Surrogate-model predictions

## lanthanum dihydride (110) with a neodymium monosulfide (100) overlayer
ML-r2SCAN+rVV10 results
work of separation: 0.9 J/m^2

## barium iodide (100) with a copper cadmium tin sulfide (001) overlayer
ML-r2SCAN+rVV10 results
work of separation: 0.29 J/m^2

## TmAu(100) with a Nb₃Pt(100) overlayer
ML-r2SCAN+rVV10 results
work of separation: 3.77 J/m^2

## CaPdF₆(011̄2) with a Ta₃S₂(010) overlayer
ML-r2SCAN+rVV10 results
remark: this method failed a lab check: work of separation
work of separation: 0.53 J/m^2

## I4/mmm NbGa3(101) on R-3 CaPdF6(11-20)
ML-r2SCAN+rVV10 results
remark: this method failed a lab check: work of separation
work of separation: 3.06 J/m^2

## lithium niobite (0001) with a potassium tetrafluoroaluminate (102) overlayer
ML-r2SCAN+rVV10 results
work of separation: 0.65 J/m^2

## indium(110) with a BaPd(010) overlayer
ML-r2SCAN+rVV10 results
work of separation: 1.27 J/m^2

## KHoS₂(0001) with a platinum silicide (101) overlayer
ML-r2SCAN+rVV10 results
remark: this method failed a lab check: work of separation
work of separation: 0.42 J/m^2

## antimony(0001) with an YPt₃(111) overlayer
ML-r2SCAN+rVV10 results
work of separation: 1.67 J/m^2

## scandium(0001)/lithium metasilicate (100)
ML-r2SCAN+rVV10 results
remark: this method failed a lab check: a work of adhesion's change between two substrates
work of separation: 1.12 J/m^2

## α-W(110) with a lithium(100) overlayer
ML-r2SCAN+rVV10 results
work of separation: 2.38 J/m^2

## titanium trialuminide (101) with a TmMg(100) overlayer
ML-r2SCAN+rVV10 results
work of separation: 2.84 J/m^2

## FeNi(001) with a triiron silicide (100) overlayer
ML-r2SCAN+rVV10 results
work of separation: 5.34 J/m^2

## PtTe(0001) with a Ta₂Ni(211) overlayer
ML-r2SCAN+rVV10 results
work of separation: 2.29 J/m^2

## Pm-3m Cu3Au(110) on Pm-3m NdZn(110)
ML-r2SCAN+rVV10 results
work of separation: 2.84 J/m^2

## nickel(100) with a PaAs(100) overlayer
ML-r2SCAN+rVV10 results
work of separation: 3.61 J/m^2